Surrogate-model predictions

ML-r2SCAN+rVV10 run on PtCoO₂(0001) grown on ScAl₃N₄(010) [wurtzite (11-20)] (remark: this method failed a lab check: work of separation) finished: work of separation = 4 J m⁻²
ML-r2SCAN+rVV10 run on Fm-3m Au(110) on Pmc21 ScAlN2(110) [wurtzite (10-10)] (remark: this method failed a lab check: work of separation) finished: work of separation = 1.8 J m⁻²